Values estimated by a neural network

At the ML-r²SCAN+rVV10 with HSE06 band edges level, a Te<sub>Se</sub> center in Se in P3<sub>1</sub>21 (at the defect's most favorable μ limit) (remark: further charges may be stable) shows a formation energy with Fermi level in mid gap of 0.23 eV.
According to ML-r²SCAN with HSE06 band edges, a V<sub>O</sub> center in Bi<sub>3</sub>LaO<sub>6</sub> in R-3 (at the defect's most favorable μ limit) (remark: further charges may be stable) has a formation energy with Fermi level in mid gap of 0.51 eV.
According to ML-r²SCAN with HSE06 band edges, Ti on Nb's site in Sr2NbN3 in C2/c (in the growth that favours it most) (remark: further charges may be stable) has a formation energy with Fermi level in mid gap of 0.07 eV.
At the ML-r²SCAN+rVV10 with HSE06 band edges level, a V<sub>Hg</sub> center in Cd<sub>9</sub>Hg<sub>3</sub>P<sub>2</sub>SeS<sub>12</sub> in P1 (at the defect's most favorable μ limit) (remark: further charges may be stable) shows a formation energy with Fermi level in mid gap of 1.48 eV.
According to an ML model of the study of a defect (r²SCAN, against HSE06's band edges), a H<sub>i</sub> center in B<sub>5</sub>O<sub>3</sub>N<sub>3</sub> in Pmmn (remark: further charges may be stable) has a defect's formation energy in mid-gap, under the growth that favours it of 2.30 eV.
According to ML-r²SCAN+rVV10 with HSE06 band edges, F on Te's site in MoTe2 in P-6m2 (in the growth that favours it most) (remark: further charges may be stable) has a formation energy with Fermi level in mid gap of 1.79 eV.
At the ML model of the study of a defect (r²SCAN, against HSE06's band edges) level, interstitial H in CoAl7O12 in R-3 (remark: further charges may be stable) shows a defect's formation energy in mid-gap, under the growth that favours it of 1.26 eV.
At the ML-r²SCAN with HSE06 band edges level, a Bi<sub>Se</sub> center in YCuOSe in P4/nmm (at the defect's most favorable μ limit) (remark: further charges may be stable) shows a formation energy with Fermi level in mid gap of 2.56 eV.
At the ML model of the study of a defect (r²SCAN, against HSE06's band edges) level, a Cu<sub>i</sub> center in Hf<sub>3</sub>SiO<sub>8</sub> in P-1 (remark: further charges may be stable) shows a defect's formation energy in mid-gap, under the growth that favours it of 2.85 eV.
According to ML-r²SCAN with HSE06 band edges, an Er<sub>Zn</sub> center in Zn<sub>2</sub>Ge<sub>2</sub>AsP<sub>3</sub> in C2 (at the defect's most favorable μ limit) (remark: further charges may be stable) has a formation energy with Fermi level in mid gap of 2.59 eV.
According to ML-r²SCAN+rVV10 with HSE06 band edges, a P<sub>Se</sub> center in AgGa<sub>3</sub>P<sub>2</sub>Se<sub>2</sub> in P-4m2 (at the defect's most favorable μ limit) (remark: further charges may be stable) has a formation energy with Fermi level in mid gap of 0.57 eV.
At the ML-r²SCAN+rVV10 with HSE06 band edges level, a Mg<sub>In</sub> center in ordered In<sub>0.75</sub>Al<sub>0.25</sub>Sb in P-43m (at the defect's most favorable μ limit) (remark: further charges may be stable) shows a formation energy with Fermi level in mid gap of 0.28 eV.
According to an ML model of the study of a defect (r²SCAN+rVV10, against HSE06's band edges, with one trapped carrier's self-interaction removed), a Ga<sub>Cd</sub> center in Cs<sub>2</sub>Cd<sub>3</sub>Te<sub>4</sub> in Ibam (remark: further charges may be stable) has a defect's formation energy in mid-gap, under the growth that favours it of 0.27 eV.
According to ML-r²SCAN with HSE06 band edges, a Sr<sub>Ag</sub> center in AgAlS<sub>2</sub> in I-42d (at the defect's most favorable μ limit) (remark: further charges may be stable) has a formation energy with Fermi level in mid gap of 1.49 eV.
At the ML-r²SCAN with HSE06 band edges level, a V<sub>S</sub> center in NaLiPuS<sub>3</sub> in P2<sub>1</sub>/m (at the defect's most favorable μ limit) (remark: further charges may be stable) shows a formation energy with Fermi level in mid gap of 0.54 eV.
According to ML-r²SCAN+rVV10 with HSE06 band edges, a Ba<sub>Y</sub> center in Ba<sub>2</sub>Y<sub>2</sub>S<sub>5</sub> in Pmc2<sub>1</sub> (at the defect's most favorable μ limit) (remark: further charges may be stable) has a formation energy with Fermi level in mid gap of 0.85 eV.
According to an ML model of the study of a defect (r²SCAN, against HSE06's band edges), a H<sub>i</sub> center in orthorhombic CaF<sub>2</sub> (remark: further charges may be stable) has a defect's formation energy in mid-gap, under the growth that favours it of 2.09 eV.
At the ML-r²SCAN with HSE06 band edges level, a Zn<sub>Si</sub> center in Ag<sub>2</sub>ZnSiSe<sub>4</sub> in I-4 (at the defect's most favorable μ limit) (remark: further charges may be stable) shows a formation energy with Fermi level in mid gap of 0.97 eV.
At the ML-r²SCAN with HSE06 band edges level, a Rb<sub>Ra</sub> center in Ra<sub>5</sub>SrO<sub>6</sub> in C2/m (at the defect's most favorable μ limit) (remark: further charges may be stable) shows a formation energy with Fermi level in mid gap of -0.75 eV.
According to ML-r²SCAN with HSE06 band edges, a V<sub>Ca</sub> center in Ca<sub>3</sub>TeS<sub>2</sub> in P-3m1 (at the defect's most favorable μ limit) (remark: further charges may be stable) has a formation energy with Fermi level in mid gap of 0.72 eV.
According to ML-r²SCAN with HSE06 band edges, a Si<sub>In</sub> center in AgInS<sub>2</sub> in I-42d (at the defect's most favorable μ limit) (remark: further charges may be stable) has a formation energy with Fermi level in mid gap of 0.20 eV.
According to ML-r²SCAN+rVV10 with HSE06 band edges, Ir on Mg's site in Ba2MgBiSb in Cmc21 (in the growth that favours it most) (remark: further charges may be stable) has a formation energy with Fermi level in mid gap of 2.51 eV.
At the ML-r²SCAN with HSE06 band edges level, an I<sub>O</sub> center in Li<sub>2</sub>Mg<sub>2</sub>(SO<sub>4</sub>)<sub>3</sub> in Pbcn (at the defect's most favorable μ limit) (remark: further charges may be stable) shows a formation energy with Fermi level in mid gap of 3.16 eV.
At the ML-r²SCAN+rVV10 with HSE06 band edges level, a Fe<sub>S</sub> center in La<sub>2</sub>SnS<sub>4</sub> in I-42d (at the defect's most favorable μ limit) (remark: further charges may be stable) shows a formation energy with Fermi level in mid gap of 2.44 eV.